Machine-learning estimates, not calculations

| Crystal | Functional | Remark | Ideal work of separation [J/m2] |
|---|---|---|---|
| Fm-3m Pd(110) on Pnnm FeAs2(101) | ML-r2SCAN+rVV10 | this method failed a lab check: work of separation | 3.12 |
| tetragonal Mo5Si3(100)/orthorhombic ZrSi(001) stack | ML-r2SCAN+rVV10 | - | 3.51 |
| orthorhombic Rb2Se3(110)/β-Mg2V2O7(001) stack | ML-r2SCAN+rVV10 | - | 0.58 |
| tetragonal ZrAl3(101)/rhombohedral Ti5Al2C3(0001) stack | ML-r2SCAN+rVV10 | - | 3.49 |
| hexagonal PdTe(10-10)/cubic K2SnCl6(110) stack | ML-r2SCAN+rVV10 | this method failed a lab check: work of separation | 0.17 |
| Fm-3m InTe(110) on P42/mnm IrO2(110) | ML-r2SCAN+rVV10 | - | 1.8 |
| P63/mmc RhTe(10-10) on Fm-3m Mg2Ge(110) | ML-r2SCAN+rVV10 | this method failed a lab check: work of separation | 1.03 |
| cubic Mo3Ga(100)/cubic SrTe(100) stack | ML-r2SCAN+rVV10 | this method failed a lab check: work of separation | 1.58 |